formula  case  functional  ionization energy [eV]
double perovskite Ba2CaMoO6 (1 0 0)  from the bulk band edges  ML-DFT-r2SCAN  4.86